Surrogate-model predictions

| crystal | theory | remark | work of separation [J/m²] |
|---|---|---|---|
| Ca3SnO (110)/FeP2 (010) | estimated r²SCAN+rVV10 | - | 1.42 |
| KBr (110) (rock salt type) with a Sr (111) overlayer | estimated r²SCAN+rVV10 | this method failed a lab check: a work of adhesion's change between two substrates | 0.34 |
| TbMg (111)/BAs (110) | estimated r²SCAN+rVV10 | this method failed a lab check: work of separation | 2.45 |
| Rh(111) on TiO2(110) (brookite structure) | estimated r²SCAN+rVV10 | this method failed a lab check: a work of adhesion's change between two substrates | 1.23 |
| W-terminated WC (0001) (tungsten carbide type) with a V (110) overlayer | estimated r²SCAN+rVV10 | this method has passed no lab check, and failed one on pairs that react | 6.08 |
| IrGe4 (10-11)/Ag3Sn (001) | estimated r²SCAN+rVV10 | - | 1.36 |
| Nb5Te4 (110)/MnIr (110) | estimated r²SCAN+rVV10 | - | 2.12 |
| Cu (111)/LiPb (11-20) | estimated r²SCAN+rVV10 | - | 1.8 |
| Nb3Au (100)/GaP (110) | estimated r²SCAN+rVV10 | this method failed a lab check: work of separation | 2.73 |
| LuPO4 (100)/BaAu2P4 (011) | estimated r²SCAN+rVV10 | - | 0.8 |
| Ir (100)/Pd3Sn (100) | estimated r²SCAN+rVV10 | - | 4.27 |
| Ca2Si (001)/K2S3 (100) | estimated r²SCAN+rVV10 | - | 1.22 |
| Sc2C (0001)/BAs (111)A | estimated r²SCAN+rVV10 | this method failed a lab check: work of separation | 4.1 |
| TiN (100)/TiB (001) | estimated r²SCAN+rVV10 | - | 4.24 |
| LiPd (10-10)/GaGeTe (0001) | estimated r²SCAN+rVV10 | this method failed a lab check: work of separation | 1.21 |
| PdGe (101)/Ta3B2 (111) | estimated r²SCAN+rVV10 | - | 3.52 |